Wherever a method is named below, the value is a machine-learned estimate of what it would give, not a calculation or measurement. Some random noise has been added.

Method: ML-predicted HSE; property: binding energy Eb (positive means attraction) for neutral pair from neutral constituents; structure: Ni on N's site next to interstitial Pt in Si2N2O (Cmc21); value: 5.6 eV.
[ML-predicted r²SCAN] The segregation energy (best interface site versus semiconductor bulk, negative values favour pile-up) for an interface between a-TiO2 and Si(100) containing the Mg_Si substitutional defect (remark: an idealized interface; a learned potential made the glass) is -2.9 eV.
As for Na on Ge's site next to interstitial Sc in zinc-blende SiGe (F-43m, an ordered alloy), the pair binding energy (positive if bound) for neutral defects with ML-predicted HSE comes out at 3.2 eV.
For reference, the ML-predicted r2SCAN+rVV10 interfacial work of separation for the Bi(0001)/CuAl2-structured Ta2Si(101) stack with P at 0.86 monolayer coverage between the layers (remark: this method has passed no lab check, and failed one on pairs that react) is 0.7 J/m^2.
Note on Cu3Au(111) bonded to Co2Si-structured Ni2Si(101) with B impurities at 4.2e14 cm⁻² in between (remark: this method has passed no lab check, and failed one on pairs that react): work of adhesion (energy per area to part the interface into relaxed surfaces, leaving the impurity where the energy is lower) with ML-predicted r2SCAN+rVV10 is 3.25 J/m^2.
For a system consisting of the F-on-Se substitution in the first coordination shell of an added F atom on top of the layer in ML MoSe2 (remark: all defects neutral), the ML-predicted HSE pairwise binding energy is about 1.8 eV.
When substitutional Cl adjacent to C in an interstitial position in germanium is treated with ML-predicted HSE, the binding energy (positive if they attract) (between neutral defects) is 2.37 eV.
Going by ML-predicted r²SCAN, the segregation energy (dopant energy at the best interface site minus that inside the semiconductor) for an interstitial B atom at the interface of SiGe(100) with an overlayer of TaRu (relaxed from COD 1523017) (remark: an idealized interface) should be -3.85 eV.
